{"compound": "CdNaI₂", "space_group": "P3̄m1", "method": "ML-r2SCAN+rVV10", "energy of formation [eV/atom]": -0.9}
{"compound": "VZr4O12", "space_group": "Immm", "method": "ML-r2SCAN", "energy of formation [eV/atom]": -3.0}